Formula; Symmetry; System; Method; Remark; Result
La2Au8Al; Immm, No. 71; -; ML-DFT-r2SCAN; -; formation energy from the elements -0.63 eV/atom
MgSiAs2 (101)/ScAl3N4 (010) [wurtzite (11-20)] heterojunction; -; -; ML-r²SCAN+rVV10 with HSE06 band edges; -; valence band discontinuity ΔEv (positive if higher in MgSiAs2) 1.84 eV
CsIr2S3; R-3m, No. 166; -; ML-r²SCAN+rVV10; -; hole effective mass mh* 1.73 m_0
1L-WSi2N4 on a HfN (100) electrode; -; -; ML-r²SCAN+rVV10 with HSE06 band edges; this method failed a lab check; electron Schottky barrier -0.02 eV
Sr2HfZn2Cu2F16; P21/c; -; ML-DFT-r2SCAN; -; formation energy from the elements -3.16 eV/atom
amorphous In70Sn16Al14 oxide; -; -; ML-DFT-r2SCAN; a learned potential made the glass; static relative permittivity εr 15.1
amorphous La57Hf22Zr16Si5 oxynitride with 7% N; -; -; ML-DFT-r2SCAN; a learned potential made the glass; static relative permittivity εr 23.5
V8Cr2Ir; C2/m, No. 12; -; ML-DFT-r2SCAN; -; B0 203 GPa
Cu3ZnTa2O9(10-11) surface; P-3m1, No. 164; -; ML-DFT-r2SCAN; -; ionization potential (IP) 6.37 eV
Er2Pt in contact with 6H-SiC (0001); -; -; ML-r²SCAN with HSE06 band edges; "this method failed a lab check; 4f levels left out"; electron Schottky barrier 1.03 eV
a-K69N31 (mass density 2.565 g cm⁻³); -; -; ML-DFT-r2SCAN; a learned potential made the glass; static relative permittivity εr 13.5
CsSmSnPb2S6; P1; -; ML-r²SCAN+rVV10; without LO-TO splitting; top zone-centre optical mode 346 1/cm
V; Im-3m; dilute Ga solute; ML-DFT-r2SCAN; -; solution energy relative to the elemental solute -0.95 eV
Li2Mg2(TeO4)3; Pbcn, No. 60; oxygen self-interstitial (O_i); ML-DFT-HSE06; further charges may be stable; (+/0) CTL above the VBM 1.78 eV
Sr3GaN3 (0001)/LiRhO2 (10-14) heterojunction; -; -; ML-r²SCAN+rVV10 with HSE06 band edges; -; valence band discontinuity ΔEv (positive if higher in Sr3GaN3) -0.11 eV
YZrTaN3; P21/m; (001) surface; ML-DFT-r2SCAN; -; work function φ 2.99 eV
Cu(111) on ThO2(110) (fluorite structure); -; -; ML-r²SCAN+rVV10 with HSE06 band edges; -; electron Schottky barrier 3.35 eV
Co3NbO8; R-3m, No. 166; -; ML-r²SCAN+U; -; hole effective mass mh* 3.2 m_0
Sr dissolved in Ag at 700 K; -; -; ML-DFT-r2SCAN; -; free energy change per solute atom on segregation from the bulk to grain boundaries -0.87 eV
CsRe3Se4Br2; P21/c, No. 14; -; ML-r²SCAN+rVV10; -; conduction-band effective mass 2.07 m_0
WTiBaAs; P63mc, No. 186; -; ML-DFT-r2SCAN; -; modulus of elasticity in shear 31.3 GPa
a-SiO2-Al2O3 (molar ratio 94.2:5.8); -; -; ML-DFT-r2SCAN; a learned potential made the glass; static relative permittivity εr 4.01
a-SiO2/a-HfO2 (oxide layer: 75% Pb + 25% Sc); -; -; ML-DFT-r2SCAN; "a learned potential made the glass; this method failed a lab check; the HfO2 is largely crystalline"; threshold voltage shift -0.759 V
BaAg2SnSeS3; P1, No. 1; hydrogen in an interstitial position (H_i), at the defect's most favorable μ limit; ML-r²SCAN+rVV10 with HSE06 band edges; further charges may be stable; defect formation energy at mid-gap 1.51 eV